Estimates from a network trained on simulations (not calculations)

Task: estimate the ML-r2SCAN+rVV10 result for C18H34B2FeIr2 [P-1].
Answer: formation energy from the elements -0.07 eV atom⁻¹

Q: What does ML-HSE give for C incorporated on the As sublattice (CAs) in cobalt triarsenide (CoAs3) [Im-3, #204] (remark: further charges may be stable)?
A: The E(0/-1) - E_VBM is 0.02 eV.

Task: estimate the ML-r²SCAN result for a neutral vacancy on the Ge sublattice (VGe) in YCaGe2 [Cmcm, #63] (Ge-rich limit).
Answer: formation enthalpy 1.75 eV

Q: What does ML-r2SCAN with HSE06's shift give for Al0.43Hf0.3Lu0.27O1.65 glass (remark: a learned potential made the glass; this method failed a lab check)?
A: The predicted optical band gap (Tauc) is 5.70 eV.

Task: estimate the ML-r2SCAN with HSE06 band edges result for Pb incorporated on the Al sublattice (PbAl) in AlCa3P3 [Pnma, #62] (remark: further charges may be stable).
Answer: E(+1/0) - E_VBM 0.79 eV

Task: estimate the ML-r²SCAN result for the (211) surface of CrIr3 [Pm-3m].
Answer: γ_surf 3.05 J m-2

Q: What does ML-r²SCAN give for a (011) slab of CuMn3Ti4 [Pmmm, #47]?
A: The r²SCAN adsorption energy of H is -0.91 eV.

Task: estimate the ML-r²SCAN result for a (100) slab of silver metavanadate (AgVO3) [Pbcm, #57] (from the bulk band edges).
Answer: VBM depth below vacuum 7.00 eV